Machine-learning estimates, not calculations

Formula, Method, Interface separation energy [J m-2]
TiAl(001) with an IrO2(110) overlayer, ML-estimated r²SCAN+rVV10, 6.15